Estimates, from a fitted model

Columns: ML-estimated Debye temperature [K]; ML-estimated bulk modulus [GPa]; ML-estimated highest optical phonon frequency [cm⁻¹]
HoGe₄Au₃ = 207 100 224
OsGe$_{2}$ = 383 193 304
Ba$_{0.92}$Ni$_{4}$Sb$_{7.2}$Sn$_{4.8}$ = 266 83 213
TaIr3Si2 = 299 260 432
TlAsPbS3 = 158 25.5 351
Mo$_{0.89}$Co$_{0.11}$ = 428 265 286
Co(GaRu)$_{2}$ = 368 210 262
LaSb$_{3}$Rh = 245 93 207
VSe$_{0.5}$S$_{1.5}$ = 283 51 412
Pd0.1Rh0.9 = 440 252 241
LuNi2B1.2Si0.8C = 365 183 1012
La$_{3}$Pd$_{4}$P$_{4}$ = 280 108 304
CeNb$_{2}$Si$_{2}$C = 411 148 600
C19.8V2.2F14 = 254 14.0 1863
Re$_{7}$Sn$_{3}$ (No. 217) = 244 232 241
Ti$_{0.1}$V$_{4.9}$Si$_{3}$ = 634 191 516
Ta4Pt = 280 250 229
NbPt$_{2}$Si = 221 230 342
SmLaIn = 185 48.5 138
GeTe$_{3}$V (No. 148) = 195 36.7 328
LaV4Sb12 (Im-3) = 269 82 250
Ce$_{3}$Al$_{7}$ = 339 75 337
Na(CoS)2 = 304 53 390
CaBi = 170 36.2 166